Output of a DFT surrogate:

We ran an ML model of a learned potential on amorphous La44Sb36Al20 oxide and found that its specific mass is 5.1 g/cm³.
When Sn9Se2 (space group Pbam) is calculated with ML-DFT-r2SCAN, the estimated band gap E$_{g}$ is 0.0 eV.
When SbO$_{5}$V (space group P4/n) is calculated with ML-G0W0 with spin-orbit coupling, the estimated band gap E$_{g}$ is 3.9 eV.
When B$_{0.85}$Al$_{0.08}$Te$_{0.07}$O$_{1.53}$ glass is calculated with ML-r²SCAN+rVV10 (remark: a learned potential made the glass), the Young modulus is 33 GPa.
When UO$_{2}$F$_{2}$(0001) (R$\bar{3}$m) with a NaYS$_{2}$(0001) (R$\bar{3}$m) overlayer is calculated with ML-r²SCAN+rVV10 with HSE06 band edges, the barrier height for holes going from NaYS$_{2}$ to UO$_{2}$F$_{2}$ is 3.1 eV.
When ZrTeS (space group F-43m) is calculated with ML-DFT-r2SCAN, the formation enthalpy is -1.4 eV/atom.
When C$_{0.72}$S$_{0.28}$ glass (2.770 g/cc) is calculated with ML-r²SCAN+rVV10 (remark: a learned potential made the glass), the ΔE$_{f}$ is 0.4 eV/atom.
We ran ML-DFT-r2SCAN on the (201) surface of Pd5RhSb (space group P4/mmm) and found that its WF is 4.8 eV.
When P$_{0.54}$Hf$_{0.46}$O$_{2.27}$ glass is calculated with ML-DFT-r2SCAN (remark: a learned potential made the glass), the ε$_{s}$ is 8.
When S on F's site in RhF5 (space group C2/c) is calculated with ML-DFT-HSE06 (remark: further charges may be stable), the acceptor level (-1/0) above E$_{v}$ is 2.5 eV.
We ran ML-DFT-r2SCAN on Hf2Au (space group P63/mmc) and found that its bulk modulus B is 135 GPa.
We ran ML-r²SCAN+rVV10 on a film of Pd(100) (Fm$\bar{3}$m) on Ge(100) (Fd$\bar{3}$m) (remark: this method failed a lab check) and found that its interfacial work of separation is 3.7 J/m^2.
We ran ML-r²SCAN+rVV10 on CdAt$_{2}$ (space group R$\bar{3}$m) and found that its estimated band gap E$_{g}$ is 1.7 eV.
When Mn$_{2}$RaN$_{2}$ (space group I4/mmm) is calculated with ML-DFT-r2SCAN, the ε$_{∞}$ (r2SCAN) is 10.
When Pd$_{4}$BBi (space group C2/c) is calculated with ML-DFT-r2SCAN, the shear modulus is 29 GPa.
We ran ML-r²SCAN+rVV10 on Ta$_{0.75}$Nb$_{0.25}$O$_{x}$ glass (remark: a learned potential made the glass) and found that its ΔE$_{f}$ is -3.0 eV/atom.
When a (001) slab of PbCaO$_{2}$ (space group Pbca) is calculated with ML-DFT-r2SCAN, the ionization potential (IP) is 4.7 eV.
When S on Cd's site in CdZn3S4 (space group Pmn21) is calculated with ML-DFT-HSE06 (remark: further charges may be stable), the donor level (0/+1) above E$_{v}$ is 0.7 eV.
When a (100) slab of CuY$_{2}$B$_{2}$ (space group Cmmm) is calculated with an ML model of the study of adsorption in HSE06+D4 (starting from r²SCAN's structures), the energy of adsorption of nitrogen from D4-corrected HSE06 is -2.3 eV.
When ordered NiAs$_{0.5}$P$_{0.5}$ (space group I4mm) is calculated with ML-DFT-HSE06, the estimated band gap E$_{g}$ is 0.0 eV.
We ran ML-r²SCAN+rVV10 with HSE06 band edges on HfO$_{2}$(110) (Pca2$_{1}$) with a BaZrO$_{3}$(110) (Pm$\bar{3}$m) overlayer and found that its barrier height for holes going from BaZrO$_{3}$ to HfO$_{2}$ is 0.3 eV.
When Ba$_{4}$Na$_{2}$O$_{5}$ (space group P$\bar{1}$) is calculated with ML-DFT-r2SCAN, the direction-averaged phonon thermal conductivity of the isotopically pure crystal at 300 K from the Boltzmann transport equation with r2SCAN is 1.5 W/mK.
We ran ML-DFT-PBEsol on manganese monophosphide (space group Pnma) and found that its shear modulus is 153 GPa.
We ran ML-HSE06 with spin–orbit coupling on the AlP$_{1-x}$Sb$_{x}$ (x = 0.0625)/GaAs heterojunction grown on AlAs$_{0.375}$P$_{0.625}$(001) (remark: this method failed a lab check) and found that its barrier height for electrons going from AlP$_{0.9375}$Sb$_{0.0625}$ to GaAs is 0.4 eV.
We ran ML-DFT-r2SCAN on the (100) surface of LaY7N8 (space group Fm-3m) (from the bulk band edges) and found that its ionization potential (IP) is 3.3 eV.
When Si$_{0.5}$Hf$_{0.5}$O$_{x}$ glass is calculated with ML-r²SCAN+rVV10 (remark: a learned potential made the glass), the gravimetric density is 5.5 g/cm³.
We ran ML-r²SCAN+rVV10 on monolayer GaS on Ag(111) and found that its rigid work of separation is 0.4 J/m^2.
We ran ML-HSE06 with spin–orbit coupling on the Al$_{x}$Ga$_{1-x}$As (x = 0.6875)/In$_{0.25}$Al$_{0.75}$As$_{0.375}$P$_{0.625}$ heterojunction grown on GaAs(001) (remark: this method failed a lab check) and found that its barrier height for holes going from Al$_{0.6875}$Ga$_{0.3125}$As to In$_{0.25}$Al$_{0.75}$As$_{0.375}$P$_{0.625}$ is 0.3 eV.
When the In$_{0.0625}$Al$_{0.25}$Ga$_{0.6875}$As/In$_{x}$Al$_{1-x}$P (x = 0.625) heterojunction grown on AlAs$_{0.1875}$P$_{0.8125}$(001) is calculated with ML-HSE06 with spin–orbit coupling (remark: this method failed a lab check), the barrier height for holes going from In$_{0.0625}$Al$_{0.25}$Ga$_{0.6875}$As to In$_{0.625}$Al$_{0.375}$P is 0.5 eV.
When RaSnTeO6 (space group P-31c) is calculated with ML-DFT-r2SCAN, the shear modulus is 40 GPa.
We ran ML-DFT-PBEsol on a (001) slab of TlHf$_{4}$N$_{2}$ (space group Cmcm) and found that its surface energy σ is 1.8 J/m^2.
We ran ML-r²SCAN+rVV10 on a film of HgCdTe$_{2}$(001) (P$\bar{4}$m2) [zincblende (100)] on WS$_{2}$(0001) (P6$_{3}$/mmc) (remark: this method failed a lab check) and found that its interfacial work of separation is 0.2 J/m^2.